In place of calculations or measurements, all entries below give a machine-learned model's estimate of what the named method would yield. Some random noise has been added.

For a system consisting of the O-Cr pair (O_Ge–Cr_Ge) in zinc-blende Si0.5Ge0.5 (F-43m, compositionally ordered alloy), the ML-estimated DFT-HSE06 pair binding energy (> 0 is attractive) for neutral defects is 0.88 eV.
Checked the ML-estimated DFT-r2SCAN relaxed interfacial work of separation for the La(001)/Nb2C(01-11) (anti-CdI2 type) interface after the addition of 9.4 atoms/nm² of Zr (remark: not checked against measurements) and got about 1.8 J/m².
For the S_Ge-Ni_i associate in zincblende Si0.5Ge0.5 (ordered alloy), the Eb for neutral pair from neutral constituents (energy cost of separating the pair) at the ML-estimated DFT-HSE06 level of theory is 0.99 eV.
With ML-estimated DFT-HSE06, the binding energy Eb (energy cost of separating the pair) for neutral defects for the Fe(Ge)–Cᵢ pair in zinc-blende Si₀.₅Ge₀.₅ (F4̄3m, No. 216, ordered alloy structure) is 2.1 eV.
Note on Hf5Ge3 (Mn5Si3 type) on Si(111) with Co at an interstitial site at the interface (remark: an idealized interface): segregation energy (dopant energy at the best interface site minus that inside the semiconductor) with ML-estimated DFT-r2SCAN is -2.95 eV.
ML-estimated DFT-HSE06 predicts the binding energy of the complex for neutral defects (positive = bound) for a defect pair of a vanadium interstitial and a Na interstitial in aluminium arsenide (AlAs) to be about 0.6 eV.
Within the ML-estimated DFT-HSE06 approximation, the pairing energy (positive = bound) for neutral defects for an interstitial sulfur atom paired with an interstitial copper atom in anatase titanium dioxide (I41/amd) takes the value 2.06 eV.
Modelling the NiAl(110)/LaAlO3(10-10) (rhombohedral perovskite type) boundary decorated with 12.9 atoms/nm² of Cl (remark: not checked against measurements) with ML-estimated DFT-r2SCAN, one finds that the relaxed interfacial work of separation is 0.0 J/m².
